Output of a DFT surrogate for possibly hypothetical materials:

Formula, Symmetry, Case, Theory, Remark, Result
monolayer Sb2Te3 on Zn(0001), -, -, ML-r2SCAN+rVV10, -, unrelaxed W_sep 0.49 J/m^2
Hg5P2I4, Cm, (111) surface, ML-r2SCAN+rVV10, -, surface energy σ 0.28 J/m^2
C3Al2Sn2, Immm, (101) surface, ML-r2SCAN, -, work function φ 4.34 eV
Nb2O5, P41212, W on Nb's site, ML-HSE06, further charges may be stable, E(+1/0) - E_VBM 3.42 eV
amorphous Ge0.9Al0.1O1.95 on GaN, -, -, ML-r2SCAN with hybrid band edges, a learned potential made the glass; this method failed a lab check, CBO (Ge₀.₉Al₀.₁O₁.₉₅ minus GaN) 1.10 eV
CoSbSe₄, Pmn2₁, -, ML-r2SCAN+rVV10, -, estimated band gap 0.00 eV
zirconium tantalum titanium nitride Zr₂Ta₃TiN₃, C2/m, -, ML-r2SCAN, -, bulk modulus K 231 GPa
Fe2TiGe, Fm-3m, (111) surface, ML-r2SCAN, -, surface energy σ 3.02 J/m^2
BN, P6₃/mmc, Be at the B position (Be_B), ML-PBE0, further charges may be stable, E(0/−1) - E_VBM 1.19 eV
CuSn₂TeSe₄, Pmm2, -, ML-r2SCAN+rVV10, -, bulk modulus K 36.5 GPa
SiO₂-ZnO glass (molar ratio 88:12), -, -, ML-r2SCAN+rVV10, a learned potential made the glass, mass density ρ_m 2.44 g cm⁻³
intermetallic Zr₅Mn₄Pd, P4/mmm, -, ML-r2SCAN, -, free-carrier plasma frequency 3.30 eV
barium zinc thorium nitride BaZnTh₂N₄, Cmcm, -, ML-HSE06, -, estimated band gap 2.08 eV
C₁₄H₁₈F₂N₆O₆, P-1, -, ML-r2SCAN+rVV10, -, effective hole mass 11.6 m_e
monolayer PtTe2 on Cr(110), -, -, ML-r2SCAN+rVV10, -, unrelaxed W_sep 2.00 J/m^2
Cs5SeI3F24, I-4, -, ML-r2SCAN, -, effective hole mass 43 m_e